Learned estimates of DFT results for known or invented materials (not first-principles results)

When Ta3N5(001) with an Al6Ge5(10-11) overlayer, coincidence cell 2 is calculated with ML-r²SCAN+rVV10 with HSE06 band edges, the ΔE_v (Al6Ge5 relative to Ta3N5) is 2.0 eV.
When InTaO4(010) with a SrBr2(110) overlayer is calculated with ML-r²SCAN+rVV10 with HSE06 band edges, the ΔE_v (SrBr2 relative to InTaO4) is 0.9 eV.
We ran ML-r²SCAN on Sc2V7Re3C6 in P63/mmc, #194 and found that its predicted band gap E_g is 0.0 eV.
When Sn3GeSe5 in Pc, #7 is calculated with ML-GW (G0W0 from r²SCAN), the predicted band gap E_g is 1.5 eV.